This document contains no calculations or measurements, only machine-learned estimates of what each named method would give. Some random noise has been added.

Result for the defect in silicon made by adding one Zr atom in an interstitial position to a cluster of two Te substituted next to a vacancy, surrogate HSE06 level, incremental binding energy (separate cluster and interstitial minus the combined complex, all neutral): 2.0 eV.
Result for the nearest-neighbour configuration of Ga on the Si sublattice and the Pt_Ge substitutional defect in SiGe, surrogate HSE06 level, neutral-pair binding energy: about 0.2 eV.
Estimated defect-pair binding energy (all species neutral, positive for attraction) for a defect pair in Si with an extra Au atom between lattice sites next to substitutional Y (surrogate HSE06): 2.60 eV.
With exchange and correlation described by surrogate HSE06, the pair stabilization energy (energy saved by combining two neutral defects into a neutral complex) for an interstitial Zr atom and Re at a site normally held by Ge on neighbouring sites in Ge is 2.22 eV.
The surrogate HSE06 result for the pair dissociation energy (energy needed to split the neutral pair into isolated neutral defects) of the Ag_Ge substitutional defect and Mn at an interstitial site side by side in SiGe, ordered as zinc blende (the real alloy is random) is 1.7 eV.
At the surrogate HSE06 level, the defect-pair binding energy for the nearest-neighbour configuration of La substituting for Si and the Pd-on-Si substitution in SiGe, ordered as zinc blende (the real alloy is random) (remark: all defects neutral) is 1.36 eV.
With surrogate HSE06, the neutral-pair binding energy for Fe on the Si sublattice paired with vanadium at an interstitial site at nearest-neighbour distance in SiGe is about 2.8 eV.
Here the binding energy (neutral pair relative to its separate neutral parts, positive if bound) for a single C interstitial and the Sr-on-Ge substitution on neighbouring sites in germanium is given by surrogate HSE06 as about 2.25 eV.
When the Hf interstitial held at a dopant-vacancy complex of composition Se4V in silicon is treated with surrogate HSE06, the trap binding energy (last interstitial only, all species neutral, positive if trapped) is 1.35 eV.
